## CCr₂NV (space group Cmcm)
ML-PBEsol results
phonon-limited resistivity at 300 K: 53 μΩ cm

## Hf₂N₇ScW₄ (space group P1̄)
ML-r2SCAN results
phonon-limited resistivity at 300 K: 54 μΩ cm

## BaAg (space group Pnma)
ML-r2SCAN results
phonon-limited resistivity at 300 K: 53 μΩ cm

## Ca3Sb3Ir2Rh4 (space group Ibam)
ML-r2SCAN results
phonon-limited resistivity at 300 K: 62 μΩ cm

## Ba5Ga5Sn (space group P-6m2)
ML-PBEsol with spin–orbit coupling results
phonon-limited resistivity at 300 K: 90 μΩ cm

## As₂FeSc (space group P3m1)
ML-PBEsol with spin–orbit coupling results
phonon-limited resistivity at 300 K: 85 μΩ cm

## OPtY (space group P6̄m2)
ML-r2SCAN results
phonon-limited resistivity at 300 K: 25.0 μΩ cm

## Hf₃N₄Ta₃ (space group P3̄m1)
ML-r2SCAN results
phonon-limited resistivity at 300 K: 30.9 μΩ cm

## NiO₄Sr₂ (space group I4/mmm)
ML-PBEsol results
phonon-limited resistivity at 300 K: 38.9 μΩ cm

## AlMo₂N₂Ti (space group P6₃/mmc)
ML-r2SCAN results
phonon-limited resistivity at 300 K: 64 μΩ cm

## As2CTe (space group P63/mmc)
ML-r2SCAN results
phonon-limited resistivity at 300 K: 44.8 μΩ cm

## SmNbB4 (space group P6/mmm)
ML-PBEsol results
phonon-limited resistivity at 300 K: 8.6 μΩ cm

## CMnNb₃ (space group P2₁/m)
ML-r2SCAN results
phonon-limited resistivity at 300 K: 81 μΩ cm

## Pt₇Ti (space group Fm3̄m)
ML-r2SCAN results
phonon-limited resistivity at 300 K: 19.7 μΩ cm

## Zr5TaN6 (space group C2/m)
ML-r2SCAN results
phonon-limited resistivity at 300 K: 23.9 μΩ cm

## BaNiSb (space group P6̄m2)
ML-r2SCAN results
phonon-limited resistivity at 300 K: 42.8 μΩ cm